{"formula": "BaMgF4 (barium magnesium fluoride)", "sg": "No. 36", "case": "palladium incorporated on the magnesium sublattice (Pd_Mg)", "xc": "ML-HSE06", "remark": "further charges may be stable", "(0/-1) CTL above the VBM [eV]": 6.8}
{"formula": "Li3LaSb2", "sg": "No. 164", "case": "lanthanum vacancy (V_La)", "xc": "ML-HSE06", "remark": "further charges may be stable", "(0/-1) CTL above the VBM [eV]": 0.0}
{"formula": "Na2CeYS4", "sg": "P2/m", "case": "N on S's site", "xc": "ML-r2SCAN with HSE06 band edges", "remark": "further charges may be stable", "(0/-1) CTL above the VBM [eV]": 1.2}
{"formula": "ordered BeSe0.8S0.2", "sg": "No. 71", "case": "nickel incorporated on the beryllium sublattice (Ni_Be)", "xc": "ML-r2SCAN with HSE06 band edges", "remark": "further charges may be stable", "(0/-1) CTL above the VBM [eV]": 1.9}
{"formula": "LaNbO4", "sg": "I41/a", "case": "Cl on O's site", "xc": "ML-r2SCAN with HSE06 band edges", "remark": "further charges may be stable", "(0/-1) CTL above the VBM [eV]": 4.8}
{"formula": "Cs6Ag3Ta2SbTe8Se4", "sg": "No. 70", "case": "bismuth incorporated on the tellurium sublattice (Bi_Te)", "xc": "ML-r2SCAN with HSE06 band edges", "remark": "further charges may be stable", "(0/-1) CTL above the VBM [eV]": 0.8}
{"formula": "B2Mo3O12", "sg": "No. 60", "case": "nitrogen incorporated on the oxygen sublattice (N_O)", "xc": "ML-r2SCAN with HSE06 band edges", "remark": "further charges may be stable", "(0/-1) CTL above the VBM [eV]": 2.3}
{"formula": "PdMnO4", "sg": "No. 12", "case": "oxygen self-interstitial (O_i)", "xc": "ML-DD-RSH-CAM", "remark": "further charges may be stable", "(0/-1) CTL above the VBM [eV]": 2.8}
{"formula": "PGaN2", "sg": "No. 122", "case": "carbon incorporated on the phosphorus sublattice (C_P)", "xc": "ML-r2SCAN+rVV10 with HSE06 band edges", "remark": "further charges may be stable", "(0/-1) CTL above the VBM [eV]": 0.9}
{"formula": "Rb2PtCl6 (rubidium hexachloroplatinate(IV))", "sg": "No. 225", "case": "sulfur incorporated on the chlorine sublattice (S_Cl)", "xc": "ML-r2SCAN+rVV10 with HSE06 band edges", "remark": "further charges may be stable", "(0/-1) CTL above the VBM [eV]": 3.0}
{"formula": "Bi2WO6 (BWO)", "sg": "No. 29", "case": "tantalum incorporated on the tungsten sublattice (Ta_W)", "xc": "ML-HSE06", "remark": "further charges may be stable", "(0/-1) CTL above the VBM [eV]": 0.5}
{"formula": "Lu2WO6", "sg": "No. 19", "case": "manganese incorporated on the tungsten sublattice (Mn_W)", "xc": "ML-HSE06", "remark": "further charges may be stable", "(0/-1) CTL above the VBM [eV]": 1.0}
{"formula": "ordered Ge0.4375Si0.5625", "sg": "No. 6", "case": "aluminum incorporated on the germanium sublattice (Al_Ge)", "xc": "ML-r2SCAN with HSE06 band edges", "remark": "further charges may be stable", "(0/-1) CTL above the VBM [eV]": 0.0}
{"formula": "Cu2AlBSe4", "sg": "I-4", "case": "N on Se's site", "xc": "ML-DD-RSH-CAM", "remark": "further charges may be stable", "(0/-1) CTL above the VBM [eV]": 0.5}
{"formula": "LiPb2B5O10", "sg": "No. 11", "case": "oxygen vacancy (V_O)", "xc": "ML-HSE06", "remark": "further charges may be stable", "(0/-1) CTL above the VBM [eV]": 4.3}
{"formula": "Ag3BO3 (silver orthoborate)", "sg": "No. 167", "case": "nitrogen incorporated on the oxygen sublattice (N_O)", "xc": "ML-r2SCAN with HSE06 band edges", "remark": "further charges may be stable", "(0/-1) CTL above the VBM [eV]": 1.6}
{"formula": "BaAsSe3", "sg": "No. 14", "case": "antimony incorporated on the selenium sublattice (Sb_Se)", "xc": "ML-r2SCAN+rVV10 with HSE06 band edges", "remark": "further charges may be stable", "(0/-1) CTL above the VBM [eV]": 1.2}
{"formula": "BaSm2PtO5", "sg": "P4/mbm, No. 127", "case": "Mg-for-Sm substitution", "xc": "ML-HSE06", "remark": "further charges may be stable; 4f levels left out", "(0/-1) CTL above the VBM [eV]": 0.4}
{"formula": "MgGa4As4Te", "sg": "No. 160", "case": "arsenic-on-tellurium antisite (As_Te)", "xc": "ML-r2SCAN with HSE06 band edges", "remark": "further charges may be stable", "(0/-1) CTL above the VBM [eV]": 0.1}
{"formula": "LiBeAs", "sg": "No. 129", "case": "carbon incorporated on the arsenic sublattice (C_As)", "xc": "ML-HSE06", "remark": "further charges may be stable", "(0/-1) CTL above the VBM [eV]": 0.0}
{"formula": "CuS2O5", "sg": "No. 60", "case": "nitrogen incorporated on the oxygen sublattice (N_O)", "xc": "ML-r2SCAN with HSE06 band edges", "remark": "further charges may be stable", "(0/-1) CTL above the VBM [eV]": 1.7}
{"formula": "Na2BeSe2", "sg": "No. 72", "case": "beryllium vacancy (V_Be)", "xc": "ML-r2SCAN+rVV10 with HSE06 band edges", "remark": "further charges may be stable", "(0/-1) CTL above the VBM [eV]": 0.9}
{"formula": "Ba3P6O6N8", "sg": "No. 147", "case": "nitrogen-on-oxygen antisite (N_O)", "xc": "ML-DD-RSH-CAM", "remark": "further charges may be stable", "(0/-1) CTL above the VBM [eV]": 2.3}